Estimated by a model fitted to DFT

compound  functional  remark  work of separation [J/m^2]
Pbcn Mo$_{2}$C (101)/Pnnm Zr$_{2}$Se (010) interface  ML-r2SCAN+rVV10  -  3.88
Fddd RuAl$_{2}$ (111)/P6$_{3}$mc ZnO (10$\bar{1}$0) interface  ML-r2SCAN+rVV10  -  2.34
Pnma PrScO$_{3}$ (001)/F$\bar{4}$3m BP (110) interface  ML-r2SCAN+rVV10  -  1.7
Pm$\bar{3}$m TiRe (100)/Fm$\bar{3}$m LiI (100) interface  ML-r2SCAN+rVV10  this method failed a lab check: work of separation  0.82